Wherever a method is named below, the value is a machine-learned estimate of what it would give, not a calculation or measurement. Some random noise has been added.

Checked the estimated HSE06 total binding energy for the SbBe2V cluster in silicon (remark: all defects neutral) and got about 5.14 eV.
If estimated HSE06 is used for Co on the W sublattice paired with one Ni atom adsorbed on the sheet at nearest-neighbour distance in monolayer WSe2 (remark: all defects neutral), the resulting defect-pair binding energy is about 2.83 eV.
The table lists the estimated HSE06 interstitial trapping energy for the vacancy-dopant cluster AlV in silicon with an extra H atom between lattice sites attached (remark: all defects neutral) as 2.7 eV.
The entry for Nb(110)/zircon-type HfSiO4(101) with a sheet density of 1.2e15 B atoms per cm² between film and substrate (remark: not checked against measurements) records the estimated r2SCAN relaxed work of adhesion as 0.9 J/m2.
Q: What is the estimated HSE06 pair binding strength (energy by which the neutral pair lies below its separate neutral constituents) for the nearest-neighbour pair of a vacancy on the La sublattice and the F interstitial in rhombohedral LaAlO3? A: 1.2 eV.
For a system consisting of Ca on the Si sublattice in the first coordination shell of a single Br atom replacing Ge in SiGe, ordered as zinc blende (the real alloy is random), the estimated HSE06 pairing energy (isolated neutral defects minus neutral pair, positive if bound) is 3.5 eV.
According to estimated r2SCAN, the segregation energy per dopant atom for C at a site normally held by Ge at the interface of TaSi2 (CrSi2 type) on Ge(110) (remark: an idealized interface) equals -1.20 eV.
For the Ni interstitial next to a single Nb atom replacing Ge in SiGe (F-43m), the estimated HSE06 binding energy (drop in energy from two distant neutral defects to one neutral pair) is 2.16 eV.
The estimated HSE06 result for the pair dissociation energy (energy needed to split the neutral pair into isolated neutral defects) of a complex of interstitial Li and substitutional F on the As site at nearest-neighbour separation in GaAs is 1.0 eV.
Here the neutral-pair binding energy (positive when the pair is more stable than its separate neutral parts) for W occupying one Si site paired with an interstitial N atom at nearest-neighbour distance in SiGe, ordered as zinc blende (the real alloy is random) is given by estimated HSE06 as about 2.5 eV.
The value we adopt for the estimated HSE06 defect-defect binding energy of a defect pair in silicon with substitutional Li on the Si site next to a substitutional C atom (remark: all defects neutral) is 1.5 eV.
System: F at an interstitial site trapped by a vacancy decorated with three Se on adjacent substitutional sites in Ge (Fd-3m) (remark: all defects neutral); functional: estimated HSE06; incremental interstitial binding energy: 1.6 eV.
Question: For the Cd(0001)/ZrO2(101) (tetragonal zirconia structure) interface with N at an areal density of 9.9 nm^-2 (remark: not checked against measurements), what is the separation energy per unit area (after relaxation, impurity kept on the side that minimizes the energy) in estimated r2SCAN? Answer: 0.1 J/m2.
